# Approximate values from a learned model for possibly hypothetical materials

| compound | method | remark | Schottky barrier to the conduction band [eV] |
|---|---|---|---|
| tetragonal TiAlN2(110) [rock salt (100)] deposited on rhombohedral antimony telluride (0001) | ML-r²SCAN+rVV10 with HSE06 band edges | this method failed a lab check | -0.48 |
| hexagonal titanium monoselenide (10-10) deposited on tetragonal magnesium fluoride (110) | ML-r²SCAN+rVV10 with HSE06 band edges | this method failed a lab check | 2.13 |
| body-centered cubic sodium(110) deposited on P-AuBr(001) | ML-r²SCAN+rVV10 with HSE06 band edges | this method failed a lab check | 0.88 |
| cubic scandium monoselenide (100) deposited on tetragonal InGaP2(100) [zincblende (110)] | ML-r²SCAN+rVV10 with HSE06 band edges | this method failed a lab check | 0.87 |
| hexagonal tantalum disulfide (0001) deposited on cubic zinc gallate (110) | ML-r²SCAN+rVV10 with HSE06 band edges | this method failed a lab check | 2.02 |
| monoclinic Pt5Se4(001) deposited on orthorhombic SrSi6N8(110) | ML-r²SCAN+rVV10 with HSE06 band edges | this method failed a lab check | 3.02 |
| orthorhombic platinum silicide (011) deposited on cubic barium sulfide (100) | ML-r²SCAN+rVV10 with HSE06 band edges | this method failed a lab check | 0.73 |
| fluorite-type PtIn2(111) deposited on trigonal SrZn2As2(0001) | ML-r²SCAN+rVV10 with HSE06 band edges | this method failed a lab check | 0.76 |